Surrogate-model predictions

Compound; Space group; Case; Functional; Remark; Result
monoclinic ZrHfO4; Pc, #7; Mn-Li pair (Mn(i)–Li(Hf)), atomically ordered alloy; estimated HSE06; shallow levels aren't counted; E(4-/3-) - E_VBM 5.27 eV
alpha-quartz SiO2; P3221; Ag on Si's site next to Sn on Si's site; ML-HSE06; shallow levels aren't counted; E(-/0) - E_VBM 1.76 eV
anatase (TiO2); -; N-Sn pair (N(i)–Sn(Ti)); ML-HSE06; shallow levels aren't counted; E(0/+) - E_VBM 2.35 eV
α-Al2O3; -; Cr-Ge pair (Cr(i)–Ge(Al)); ML-HSE06; shallow levels aren't counted; E(3-/2-) - E_VBM 7.69 eV
baddeleyite-type HfO2; -; H-As pair (H(i)–As(Hf)); surrogate HSE06; shallow levels aren't counted; E(2-/0) - E_VBM 4.17 eV
monoclinic ZrO2; P21/c; Al on Zr's site next to P on O's site; surrogate HSE06; shallow levels aren't counted; E(6+/7+) - E_VBM 0.15 eV
β-Si3N4; P63/m; P on Si's site next to interstitial Mn; ML-estimated HSE06; shallow levels aren't counted; E(2-/-) - E_VBM 4.68 eV
InP; -; N-Hf pair (N(i)–Hf(In)); estimated HSE06; shallow levels aren't counted; E(0/+) - E_VBM 0.43 eV
AlN; -; Sn-Fe pair (Sn(Al)–Fe(Al)); ML-estimated HSE06; shallow levels aren't counted; E(2-/0) - E_VBM 4.9 eV
CuAu-type GaInAs2; -; Sc-Mo pair (Sc(Ga)–Mo(In)), atomically ordered alloy; surrogate HSE06; shallow levels aren't counted; E(0/+) - E_VBM 0.55 eV
GaAs; -; Si-F pair (Si(As)–F(As)); surrogate HSE06; shallow levels aren't counted; E(-/+) - E_VBM 0.96 eV
cubic BN; F-43m, #216; Na-vacancy pair (Na(i)–V(N)); ML-HSE06; shallow levels aren't counted; E(0/+) - E_VBM 3.21 eV
cubic Y2O3; Ia-3; P on O's site next to interstitial C; ML-predicted HSE06; shallow levels aren't counted; E(7+/8+) - E_VBM 0.83 eV
monoclinic ZnGaInO4; P2/m, #10; Si-P pair (Si(Zn)–P(Ga)), atomically ordered alloy; ML-estimated HSE06; shallow levels aren't counted; E(2+/4+) - E_VBM 2.28 eV
tetragonal HfSiO4; I4_1/amd, #141; vacancy-Ag pair (V(O)–Ag(Si)); estimated HSE06; shallow levels aren't counted; E(0/+) - E_VBM 1.54 eV
hexagonal La2O3; P-3m1, #164; K-vacancy pair (K(i)–V(O)); ML-HSE06; shallow levels aren't counted; E(2-/-) - E_VBM 5.27 eV
GaN; -; F-Si pair (F(i)–Si(N)); ML-predicted HSE06; shallow levels aren't counted; E(5+/6+) - E_VBM 0.04 eV
wurtzite BeO; P6_3mc, #186; Ni-Na pair (Ni(i)–Na(i)); ML-predicted HSE06; shallow levels aren't counted; E(3-/-) - E_VBM 9.41 eV
4H-SiC; P6_3mc, #186; vanadium in an interstitial position adjacent to a Si-site vacancy; ML-predicted HSE06; shallow levels aren't counted; E(2-/-) - E_VBM 2.8 eV
α-quartz GeO2; P3_121, #152; Sc-P pair (Sc(Ge)–P(Ge)); surrogate HSE06; shallow levels aren't counted; E(0/+) - E_VBM 1.07 eV
fluorite CeO2; -; Fe-Te pair (Fe(i)–Te(O)); ML-predicted HSE06; shallow levels aren't counted; E(-/0) - E_VBM 3.39 eV
zincblende SiGe; F-43m, #216; Cr-P pair (Cr(i)–P(Si)), atomically ordered alloy; ML-predicted HSE06; shallow levels aren't counted; E(+/2+) - E_VBM 0.36 eV
rhombohedral AlLaO3; -; Mg-F pair (Mg(La)–F(O)); surrogate HSE06; shallow levels aren't counted; E(0/+) - E_VBM 0.25 eV
MgO; -; Sn-As pair (Sn(Mg)–As(Mg)); ML-predicted HSE06; shallow levels aren't counted; E(3+/4+) - E_VBM 1.47 eV